ML-r2SCAN gives La17Al15O48 (P-1) an estimated band gap of 4.27 eV.

ML-r2SCAN on a learned potential's paths predicts that barium vacancy migration in Ba<sub>5</sub>RuRh<sub>2</sub>O<sub>13</sub> (R3m) (ion charge: 3, path: the easiest) has an activation barrier for hopping of 1.23 eV.